# Machine-learning estimates for possibly hypothetical materials (not first-principles results)

Formula  Functional  Remark  CBO (Hf0.8B0.2O1.9 minus 4H-SiC) [eV]
a-Hf0.8B0.2O1.9 on a 4H-SiC substrate  ML-r2SCAN with hybrid band edges  a learned potential made the glass; this method failed a lab check  1.1